Learned estimates of DFT results for known or invented materials (not calculations):

1. Y2FeCo3Si4 (space group P-4m2): ML-DFT (r2SCAN) plasma frequency ω_p 3.3 eV
2. Sn (space group I4_1/amd), Se in dilute solid solution: ML-DFT (r2SCAN) solution energy relative to the elemental solute -0.2 eV
3. Y3Pt4Al2 (space group C2/m): ML-DFT (r2SCAN) enthalpy of formation -1.2 eV/atom
4. melt-quenched amorphous ZnMgCaOx (Zn:Mg:Ca = 62:25:13): ML-DFT (r2SCAN) (remark: a learned potential made the glass) static dielectric constant ε_0 12
5. Pr5Sn3 (space group I4/mcm), (101) surface: ML-DFT (r2SCAN) surface energy per unit area 0.9 J/m^2
6. a-Fe–W–B (44 at.% Fe, 43 at.% W and 13 at.% B): ML-DFT (r2SCAN) (remark: a learned potential made the glass) ρ 13.6 g/cm3
7. Cu2GeS3(0 1 0) (space group Fdd2), from the bulk band edges: ML-r2SCAN+rVV10 ionization potential (IP) 5.2 eV
8. trigonal Li2CeN2(0001) with a cubic Nb3Ge(111) overlayer: ML-r2SCAN+rVV10 (remark: this method failed a lab check) work per unit area to separate the interface into two free surfaces 2.3 J/m^2